Estimated by a model fitted to DFT

NbIr3(111) on HoTl(111) / ML-predicted r2SCAN+rVV10 / W_sep: 3.55 J/m2